According to ML-HSE06, Cl2NPSi2 (space group #143) has an E_form of -0.9 eV atom⁻¹.

At the ML-r²SCAN+U level, CoO6SeZn (space group #163) shows an E_form of -1.0 eV atom⁻¹.

At the ML-r2SCAN level, Ta3V (space group #58) shows an E_form of 0.0 eV atom⁻¹.

At the ML-r2SCAN level, AlCLi (space group #62) shows an E_form of -0.2 eV atom⁻¹.

According to ML-r2SCAN, InO8TlW2 (space group #164) has an E_form of -2.0 eV atom⁻¹.

At the ML-r2SCAN level, InLaSr (space group #62) shows an E_form of -0.5 eV atom⁻¹.

At the ML-r²SCAN+rVV10 level, BaCdPSbSr (space group #36) shows an E_form of -1.1 eV atom⁻¹.

According to ML-r²SCAN+U, CoMn3O12V4 (space group #12) has an E_form of -2.2 eV atom⁻¹.